Estimates, from a fitted model

# ML-estimated band gap [eV]; ML-estimated polycrystalline Young's modulus [GPa]; ML-estimated Debye temperature [K]; ML-estimated thermal conductivity [W m⁻¹ K⁻¹]
KNb3W2O12: 1.95 160 410 2.59
Nd4ScAlS9: 2.30 90 300 0.94
NiLiP3O9: 5.41 100 530 3.12
HfZnO3: 5.14 210 440 4.88
Sr2YSbO6 (P21/c): 4.11 190 480 3.10
NbCsSO6: 3.67 60 290 1.50
SnTl4Se4: 1.21 21 110 0.281
Al6PbTe10: 1.69 35 180 0.94
EuGeTe3: 0.76 35 160 0.81
ScNaCeSe4: 1.46 50 210 1.34
Ag3Bi0.75As0.25S3: 1.70 23 140 0.245
CdBeCsSbTe4: 1.26 25 130 0.52
GdAl0.9Ga0.1O3: 6.91 280 580 5.1
EuNa2FeO4: 2.57 120 400 4.60
Fe0.01Pb0.99Se: 0.25 66 160 1.65
CdCs2Se2 (Pbam): 3.11 21 130 0.60
BaSb2SeO8: 3.91 72 290 2.15
Cu1.85Zn0.66Cd0.418Mn0.022SnS4.1: 1.44 70 280 2.78
CuRbSF: 1.87 38 220 1.25
NbGeS4: 1.41 59 270 2.46
CuSbPbS1.13Se1.87: 0.99 44 190 0.54
Zn3SmAl0.01In0.99S6: 2.66 75 290 1.37
RbSmSnSe4: 1.89 31 160 0.79
NdKGeS4: 3.16 37 220 1.22
Eu0.3Ba2.7S4: 1.65 52 210 0.87
Mn0.04Zn0.96O: 3.33 120 420 18.9
Fe2MgCl8: 2.39 25 210 1.71
Sn2SbO2I3: 1.74 29 150 0.79
K2As3CuTe6: 0.82 31 160 0.69
Zn3Si2Ag2S8: 3.24 68 300 0.86
Bi2Ga2Na2Se3Cl8: 2.34 27 180 0.55
Ho3Na3Te2O12: 4.07 150 440 2.19